This document contains no calculations or measurements, only machine-learned estimates of what each named method would give. Some random noise has been added.

In the case of substitutional Se at the interface of Si(110) with an overlayer of ZrSi2 (C49) (remark: an idealized interface), the segregation energy from ML-estimated r2SCAN is -2.4 eV.
What does ML-estimated r2SCAN give for the interface segregation energy of In on a host lattice site at an interface site in the IrSn2/Si(110) stack (remark: an idealized interface)? -1.8 eV.
In the ML-estimated HSE06 description of the 1NN complex of B on a host lattice site with a single Ta atom replacing Ge in Ge (remark: all defects neutral), the pairwise binding energy is about 1.1 eV.
The ML-estimated r2SCAN prediction for the relaxed separation energy per unit area of the Ni(001)/tetragonal zirconia-type ZrO2(101) stack with Mg at an areal density of 13.2 nm^-2 between the layers (remark: not checked against measurements) is 0.99 J/m2.
As for the Ni interstitial bound to a vacant site bordered by two Ga in substitutional positions in Ge (Fd-3m), the interstitial trapping energy (energy before capture minus energy after, neutral charge states throughout) with ML-estimated HSE06 comes out at about 2.9 eV.
Within the ML-estimated HSE06 approximation, the pair stabilization energy (energy saved by combining two neutral defects into a neutral complex) for a defect pair in Al2O3 (C2/m) with the As_Al substitutional defect next to interstitial Cr takes the value 2.8 eV.
Going by ML-estimated HSE06, the neutral-pair binding energy for the Mn_Sr substitutional defect next to the Cd_Sr substitutional defect in tetragonal SrTiO3 should be 1.1 eV.
For reference, the ML-estimated HSE06 pair stabilization energy (energy saved by combining two neutral defects into a neutral complex) for a complex of substitutional Ag and Al on the Si sublattice at nearest-neighbour separation in Si (Fd-3m) is 0.50 eV.
For the 1NN complex of a single Ta interstitial with Mn substituting for Si in silicon, we find the ML-estimated HSE06 defect binding energy (pair and separate parts all uncharged, positive means bound) to be about 2.34 eV.
For an interstitial B atom bound to the vacancy-centred Ga4V cluster in silicon (remark: all defects neutral), the incremental interstitial binding energy expected from ML-estimated HSE06 is 3.93 eV.
Modelling a pair of adjacent defects in rutile GeO2 comprising Zr at an interstitial site and the Cl_i defect with ML-estimated HSE06, one finds that the neutral-pair binding energy is 3.5 eV.
